Approximate values from a learned model for possibly hypothetical materials (not simulated directly)

## Y$_{3}$Co$_{4}$Ag$_{2}$ intermetallic (C2/m)
ML-r2SCAN results
rms Fermi velocity: 3.26 ×10⁵ m/s

## silver antimonide (Ag$_{5}$Sb$_{3}$) (Cmmm)
ML-r2SCAN results
rms Fermi velocity: 9.2 ×10⁵ m/s